These calculated values have been blurred a little, so none is exact.

Entry for Mn migration by the interstitial mechanism in Al2O3 (R-3c, corundum, charge +1) (remark: At the highest saddle the closed shell isn't the lowest electronic state; If the spin changes on the way, to 4 unpaired electrons, the barrier in r2SCAN could be as low as 2.69 eV; If the spin changes on the way, to 4 unpaired electrons, the barrier in HSE06 could be as low as 2.47 eV; If the spin changes on the way, to 2 unpaired electrons, the barrier in r2SCAN in the smaller cell could be as low as 3.43 eV): approximate r²SCAN 2D migration barrier in the (0 0 1) plane = 4.5 eV.
The short answer is that the approximate HSE 3D migration barrier for vacancy-assisted diffusion of substitutional zirconium on boron sites in BAs (boron arsenide) (F4̄3m, zinc-blende, q=-2) is 3.1 eV.
Here the E(+3/+2) - E_VBM for N on O's site next to N on O's site in monoclinic ZrO2 (P21/c) is given by approximate r²SCAN as 1.21 eV.
The segregation energy with respect to a bulk site obtained with approximate r2SCAN (VASP, relaxed) for the C-for-Ge substitution in the amorphous layer of the Ti₀.₅₀(Si,Ge)0.50/Si₀.₅Ge₀.₅ junction (wide sample 3, site 17, local environment: 5 Ti, 1 Ge, 3 Si) is about -1.76 eV.
Our approximate HSE estimate of the binding energy of the complex (neutral defects, energy released on pairing) for a complex of magnesium at the aluminum position and an aluminum vacancy in wurtzite aluminum nitride (P6₃mc) (remark: Mg_Al–v_Al can rearrange into a lower defect; v_Al can rearrange into a lower defect) is 0.74 eV.
Evaluating the energy per unit area to separate the interface into unrelaxed slabs for the ML MoSi₂N₄/W(100) interface with approximate r2SCAN+rVV10 gives about 1.0 J/m^2.
For reference, the approximate r²SCAN relative energy (substituting for Ge in atomic layer 3 of Si₀.₇₅Ge₀.₂₅, vs. main interface site) for Be substituting for Ge or Si at the Si/Si₀.₇₅Ge₀.₂₅(001) interface (1.66×10¹⁴ atoms/cm²) (remark: the alloy is an ordered stand-in) is about 0.05 eV.
Within the approximate HSE approximation, the binding energy of the complex (E_F at the CBM, energy released on pairing) for Al on Ga's site next to Li on Ga's site in wurtzite GaN (P63mc) takes the value about 0.15 eV.
Note on a bilayer with PbI₂ on top of HfNI (remark: this method failed a lab check: barrier for holes): valence band offset (HfNI relative to PbI₂) with approximate r2SCAN+rVV10 with HSE06 band edges is 1.4 eV.
Estimated n-type Schottky barrier height for P63/mmc NbSe2(0001) on C2/c Y2SiO5(10-1) (remark: this method failed a lab check: a barrier's change between two metals on one substrate) (approximate r2SCAN+rVV10 with HSE06 band edges): 4.92 eV.
Within the approximate r2SCAN+rVV10 with HSE06 band edges approximation, the valence band offset (SrSiO₃ relative to KAgO) for a film of monoclinic SrSiO₃(111̄) on tetragonal KAgO(110) takes the value -2.29 eV.
Q: What is the approximate HSE E_CBM - E(-2/-4) for a complex of gallium at the hafnium position and yttrium at the zirconium position in ordered Hf₀.₅Zr₀.₅O₂ (Pc, compositionally ordered alloy) (remark: Ga_Hf–Y_Zr(-4) can rearrange into a lower defect; some electrons of Ga_Hf–Y_Zr(-4) may be the host's own; the host may rearrange around Ga_Hf–Y_Zr(-4))? A: about -0.16 eV.
Checked the approximate r2SCAN+rVV10 with HSE06 band edges conduction band offset (B₆O relative to ZrO₂) for a film of α-B₆O(011̄2) on t-ZrO₂(100) and got about -0.4 eV.
Approximate HSE E(-2/-4) - E_VBM for Hf vacancy in HfZrO4 (Pc, an ordered alloy) (remark: v_Hf can rearrange into a lower defect): about 1.23 eV.
Question: For lanthanum diffusing interstitially in GaAs (gallium(III) arsenide) (F4̄3m, zinc-blende, q=+3), what is the 3D migration barrier in approximate HSE? Answer: 1.23 eV.
Entry for Al0.375Ga0.625As/GaAs0.6875P0.3125 on GaAs(001): approximate HSE06 + spin-orbit coupling valence band offset (Al₀.₃₇₅Ga₀.₆₂₅As relative to GaAs₀.₆₈₇₅P₀.₃₁₂₅) = about -0.33 eV.
The approximate r²SCAN result for the binding energy of the complex ((B_{Si}–Hf_{Si}) (q = -3) from B_{Si} (q = -1) + Hf_{Si} (q = -2), energy released on pairing) of a complex of boron at the silicon position and hafnium at the silicon position in beta-silicon nitride (remark: some electrons of B_Si–Hf_Si(-3) may be the host's own; some electrons of Hf_Si(-2) may be the host's own) is -0.33 eV.
As for substitutional C on the N site at the In₀.₂₅Ga₀.₇₅N/GaN(0001) interface (2.85×10¹⁴ atoms/cm²), the energy change on moving the impurity from the interior of GaN to the interior of In₀.₂₅Ga₀.₇₅N with approximate r²SCAN comes out at about -0.23 eV.
